Q: What does ML-r2SCAN give for the Cu host with Sc solute at T = 450 K?
A: The free energy of segregation to grain boundaries is -0.86 eV.

Task: estimate the ML-r2SCAN+rVV10 with HSE06 band edges result for an AlB2-type YSi2(10-11) contact on trigonal HfS2(0001) (remark: this method failed a lab check).
Answer: electron barrier 0.18 eV

Q: What does ML-r2SCAN give for a-Al-B-C (19 at.% B and 9 at.% C, balance Al) (remark: a learned potential made the glass)?
A: The formation energy is 0.10 eV/atom.

Q: What does ML-RPBE give for the BeZnPbO4 (110) surface in C222_1, no. 20?
A: The adsorption energy of H by RPBE is -1.28 eV.